# Neural-network predictions for known or invented materials

According to an ML model of a dielectric-dependent hybrid+SOC, the interface of KTaO3 with Pb0.5Sr0.5HfO3 on a (001) Sr0.5Pb0.5SnO3 substrate (remark: this method failed a lab check) has a conduction band offset (second layer relative to the first layer) of 1.36 eV.